Estimated by a model fitted to DFT

Calculations on CuAl$_2$(101) [I4/mcm] deposited on KLaTe$_2$(01$\bar{1}$2) [R$\bar{3}$m] with ML-r2SCAN+rVV10 (remark: this method failed a lab check: work of separation) yield a work of separation of 0.77 J/m2.
With ML-r2SCAN+rVV10, we obtain for P-62m TaN(10-11) on Pm-3m FeNi3(110) a work of separation of 3.34 J/m2.
With ML-r2SCAN+rVV10, we obtain for Nb$_3$Pt(111) [Pm$\bar{3}$n] deposited on Co$_2$Al$_9$(101) [P2$_1$/c] a work of separation of 4.29 J/m2.
With ML-r2SCAN+rVV10, we obtain for P21/m TaSe3(10-1) on Immm K2PtS2(011) (remark: this method failed a lab check: work of separation) a work of separation of 0.4 J/m2.
Calculations on SrSn(111) [Cmcm] deposited on Hf$_2$Si(001) [I4/mcm] with ML-r2SCAN+rVV10 yield a work of separation of 2.05 J/m2.
Calculations on P6/mmm TaB2(10-12) on I4/mmm La2O2Te(103) with ML-r2SCAN+rVV10 (remark: this method failed a lab check: work of separation) yield a work of separation of 1.64 J/m2.
Calculations on Hf(10$\bar{1}$1) [P6$_3$/mmc] deposited on NbAs$_2$(001) [C2/m] with ML-r2SCAN+rVV10 yield a work of separation of 3.94 J/m2.
Calculations on NdMg$_2$(111) [Fd$\bar{3}$m] deposited on CuAlTe$_2$(103) [I$\bar{4}$2d] with ML-r2SCAN+rVV10 (remark: this method failed a lab check: work of separation) yield a work of separation of 1.76 J/m2.
With ML-r2SCAN+rVV10, we obtain for Nb(110) [Im$\bar{3}$m] deposited on InTe(110) [Fm$\bar{3}$m] a work of separation of 2.29 J/m2.
Calculations on the Be(0001)–tungsten carbide-structured MoC(10$\bar{1}$0) interface with ML-r2SCAN+rVV10 (remark: this method has passed no lab check, and failed one on pairs that react) yield a work of separation of 4.48 J/m2.
Calculations on Pnma SrHfO3(001) on F-43m LiAlGe(110) with ML-r2SCAN+rVV10 yield a work of separation of 1.8 J/m2.
With ML-r2SCAN+rVV10, we obtain for In$_6$WO$_{12}$(11$\bar{2}$0) [R$\bar{3}$] deposited on TlCl(110) [Pm$\bar{3}$m] a work of separation of 0.75 J/m2.
With ML-r2SCAN+rVV10, we obtain for PrPt$_2$(100) [Fd$\bar{3}$m] deposited on LaMg(100) [Pm$\bar{3}$m] a work of separation of 3.03 J/m2.
Calculations on RuO$_2$(100) [P4$_2$/mnm] deposited on Li$_3$Sb(111) [Fm$\bar{3}$m] with ML-r2SCAN+rVV10 (remark: this method failed a lab check: work of separation) yield a work of separation of 1.63 J/m2.
With ML-r2SCAN+rVV10, we obtain for P6/mmm YCo5(0001) on P63/mmc Sr(10-10) a work of separation of 2.49 J/m2.
Calculations on the cubic Ir(110)/cubic Tl2PtCl6(110) interface with ML-r2SCAN+rVV10 (remark: this method failed a lab check: work of separation) yield a work of separation of 1.62 J/m2.
With ML-r2SCAN+rVV10, we obtain for InGaAs$_2$(001) [P$\bar{4}$m2] [zincblende (100)] deposited on NdS$_2$(010) [P2$_1$/c] a work of separation of 1.01 J/m2.
Calculations on Pm-3m NbIr3(100) on P63/mmc LaSeF(10-10) with ML-r2SCAN+rVV10 (remark: this method failed a lab check: work of separation) yield a work of separation of 0.94 J/m2.
Calculations on CaNb$_2$O$_4$(100) [Pbcm] deposited on ZnSnAs$_2$(100) [I$\bar{4}$2d] with ML-r2SCAN+rVV10 yield a work of separation of 1.45 J/m2.
Calculations on Fm-3m YP(100) on Fm-3m Ni(110) with ML-r2SCAN+rVV10 yield a work of separation of 2.6 J/m2.
Calculations on the La(001)–TiO$_2$(001) (anatase type) interface with ML-r2SCAN+rVV10 (remark: this method failed a lab check: a work of adhesion's change between two substrates) yield a work of separation of 2.21 J/m2.
Calculations on Cd(0001) [P6$_3$/mmc] deposited on Na$_2$S(110) [Fm$\bar{3}$m] with ML-r2SCAN+rVV10 (remark: this method failed a lab check: work of separation) yield a work of separation of 0.5 J/m2.
With ML-r2SCAN+rVV10, we obtain for MnGa(001) [P4/mmm] deposited on ZrO$_2$(110) [Fm$\bar{3}$m] (remark: this method failed a lab check: work of separation) a work of separation of 1.73 J/m2.
With ML-r2SCAN+rVV10, we obtain for Pm-3m ScPt(110) on Fm-3m RbH(100) (remark: this method failed a lab check: work of separation) a work of separation of 0.73 J/m2.